ML-r2SCAN+U and HSE06 predicts that Fe1 O6 Sb1 Sr2 (Pm, #6) has an ε(0) of 20.4. ML-r²SCAN gives Ag3Cs3P2S8 (P1) an ε(0) of 8.1. ML-r2SCAN+rVV10 predicts that Li2SrSn2Te4 (P-1) has an ε(0) of 36.2. ML-r2SCAN and r2SCAN+rVV10 predicts that C$_{10}$H$_{12}$Sc$_2$O$_{14}$ (P-1, #2) has an ε(0) of 5.13. ML-r²SCAN gives C$_6$H$_{14}$ClNO$_3$Zn (P-1, #2) an ε(0) of 4.05. ML-r²SCAN gives lutetium stannate (Lu$_2$Sn$_2$O$_7$) (P2$_1$/c, #14) an ε(0) of 12.0. ML-r²SCAN predicts that O18 Rh4 Se3 Te3 (Fmm2, #42) has an ε(0) of 11.4. ML-r²SCAN predicts that Bi2 F1 O5 Ta1 (Pca2$_1$, #29) has an ε(0) of 57.5. ML-r2SCAN+U, with HSE06's ε∞ gives Mg2Mn3O8 (Pmn21) an ε(0) of 12.2. ML-r²SCAN predicts that the sodium thallium indium sulfide NaTl$_6$In$_7$S$_{14}$ (R-3, #148) has an ε(0) of 37.0. ML-r2SCAN+U and HSE06 predicts that Rb2AgMgCl6 (C2/m) has an ε(0) of 8.5. ML-r²SCAN gives the sodium barium aluminum sulfide NaBa$_2$AlS$_4$ (Pmn2$_1$, #31) an ε(0) of 10.8.